Estimates, from a fitted model

# ML-estimated thermal conductivity [W/(m K)]
In$_{1.8}$Ga$_{0.2}$CuS$_{3.5}$: 2.19
CsAg$_5$S$_3$: 0.228
Ba$_2$ZnS$_2$Br$_2$: 0.76
Tb$_2$Se$_3$: 1.36
GaAgTe$_3$Se$_8$: 0.60
Fe$_2$H$_2$SO$_6$: 2.42
YAgO$_2$: 6.7
Rb$_4$BeAs$_2$: 1.06